ML-r2SCAN+rVV10 with HSE06 band edges gives P42/mnm IrO2(110) on Pm-3m BaSnO3(100) (remark: this method failed a lab check) an n-type SBH of 0.32 eV.
ML-r2SCAN+rVV10 with HSE06 band edges predicts that Pnma Ru2Si(001) on Pnma GeSe(001) (remark: this method failed a lab check) has an n-type SBH of 0.89 eV.
ML-r2SCAN+rVV10 with HSE06 band edges gives an Immm V3B4(001) contact to F-43m GaSb(110) (remark: this method failed a lab check) an n-type SBH of 0.51 eV.
ML-r2SCAN+rVV10 with HSE06 band edges gives a Fm-3m CoSi2(111) contact to P63/m Si3N4(10-10) (remark: this method failed a lab check) an n-type SBH of 3.61 eV.
ML-r2SCAN+rVV10 with HSE06 band edges gives a P63/mmc AlTi4N3(0001) contact to P-43m Cu3TaSe4(110), lattice match 2 (remark: this method failed a lab check) an n-type SBH of 0.68 eV.
ML-r2SCAN+rVV10 with HSE06 band edges predicts that a Pmmn TaNi3(010) contact to I-42d AgInTe2(110) (remark: this method failed a lab check) has an n-type SBH of 0.04 eV.
ML-r2SCAN+rVV10 with HSE06 band edges gives Fm-3m Cu(111) on Pnma InSbS3(001) (remark: this method failed a lab check) an n-type SBH of 0.31 eV.
ML-r2SCAN+rVV10 with HSE06 band edges predicts that a P63/mmc Zr(10-10) contact to I4/mmm Ba4Sb2O(001) (remark: this method failed a lab check) has an n-type SBH of -0.03 eV.
ML-r2SCAN+rVV10 with HSE06 band edges predicts that a P4/mmm NbRu(110) contact to P3121 BaZnO2(01-12) (remark: this method failed a lab check) has an n-type SBH of 0.81 eV.
ML-r2SCAN+rVV10 with HSE06 band edges gives a Fm-3m Au(111) contact to Pnma GeSe(100), lattice match 3 (remark: this method failed a lab check) an n-type SBH of 0.81 eV.
ML-r2SCAN+rVV10 with HSE06 band edges predicts that Pm-3m ErMg(100) on Pnma SrHfO3(010) (remark: this method failed a lab check; 4f levels left out) has an n-type SBH of 0.92 eV.
ML-r2SCAN+rVV10 with HSE06 band edges gives a Fm-3m Au(111) contact to F-43m DyNiSb(110) (remark: this method failed a lab check; 4f levels left out) an n-type SBH of 0.20 eV.
ML-r2SCAN+rVV10 with HSE06 band edges gives an I4/mmm VNi3(001) contact to R-3c Al2O3(01-12) (remark: this method failed a lab check) an n-type SBH of 3.63 eV.
ML-r2SCAN+rVV10 with HSE06 band edges gives a Fm-3m Cu(100) contact to Fm-3m Li2O(111) (remark: this method failed a lab check) an n-type SBH of 4.36 eV.
ML-r2SCAN+rVV10 with HSE06 band edges predicts that a Fd-3m LaNi2(111) contact to C2/c Bi2Se3O10(11-1) (remark: this method failed a lab check) has an n-type SBH of 0.88 eV.
ML-r2SCAN+rVV10 with HSE06 band edges gives I4/mcm Nb5Si3(101) on Pna21 MgSiN2(010) (remark: this method failed a lab check) an n-type SBH of 2.68 eV.
ML-r2SCAN+rVV10 with HSE06 band edges predicts that an Im-3m Nb(100) contact to Fddd Sc2Se3(111) (remark: this method failed a lab check) has an n-type SBH of 0.19 eV.
ML-r2SCAN+rVV10 with HSE06 band edges gives a Fm-3m Al(100) contact to P63/m Ba4Ta2O9(0001) (remark: this method failed a lab check) an n-type SBH of 4.64 eV.
ML-r2SCAN+rVV10 with HSE06 band edges gives Pnma IrSi(010) on P63/mmc BN(0001) (remark: this method failed a lab check) an n-type SBH of 3.42 eV.
ML-r2SCAN+rVV10 with HSE06 band edges predicts that an I4/mmm TiAl3(112) contact to I-42m Cu2CdSiTe4(001) (remark: this method failed a lab check) has an n-type SBH of 0.54 eV.
ML-r2SCAN+rVV10 with HSE06 band edges gives an I4/mmm TiH2(101) contact to Pca21 ZrO2(100) (remark: this method failed a lab check) an n-type SBH of 1.21 eV.
ML-r2SCAN+rVV10 with HSE06 band edges gives I4/mmm TiAl3(101) on F-43m GaP(111)B (remark: this method failed a lab check) an n-type SBH of 1.38 eV.
ML-r2SCAN+rVV10 with HSE06 band edges gives Pm-3m NdHg(111) on F-43m AlSb(110) (remark: this method failed a lab check; 4f levels left out) an n-type SBH of 0.86 eV.
ML-r2SCAN+rVV10 with HSE06 band edges predicts that Pm-3m FeCo(110) on I4/mmm Na4OI2(001) (remark: this method failed a lab check) has an n-type SBH of 1.54 eV.
ML-r2SCAN+rVV10 with HSE06 band edges predicts that a P63/mmc La(0001) contact to P42/mnm MgF2(101) (remark: this method failed a lab check) has an n-type SBH of 2.03 eV.
ML-r2SCAN+rVV10 with HSE06 band edges gives a Fm-3m TbAs(100) contact to I41/amd YPO4(100), lattice match 2 (remark: this method failed a lab check; 4f levels left out) an n-type SBH of 3.07 eV.
ML-r2SCAN+rVV10 with HSE06 band edges gives P63/mmc Nd(0001) on Pna21 MgGeN2(010) (remark: this method failed a lab check; 4f levels left out) an n-type SBH of 1.58 eV.
ML-r2SCAN+rVV10 with HSE06 band edges predicts that Fm-3m Cu(111) on P-1 In4Sn3O12(001) (remark: this method failed a lab check) has an n-type SBH of -0.20 eV.
ML-r2SCAN+rVV10 with HSE06 band edges gives a Fd-3m NdPt2(111) contact to F-43m InSb(110) (remark: this method failed a lab check; 4f levels left out) an n-type SBH of -0.14 eV.
ML-r2SCAN+rVV10 with HSE06 band edges gives Im-3m Fe(110) on P-3m1 SrMg2Sb2(10-11) (remark: this method failed a lab check) an n-type SBH of 0.33 eV.
ML-r2SCAN+rVV10 with HSE06 band edges gives a P4/mmm MnPt(001) contact to Fm-3m NaI(100) (remark: this method failed a lab check) an n-type SBH of 1.86 eV.
ML-r2SCAN+rVV10 with HSE06 band edges predicts that an Im-3m K(100) contact to R3m CsGeI3(11-20) (remark: this method failed a lab check) has an n-type SBH of 0.09 eV.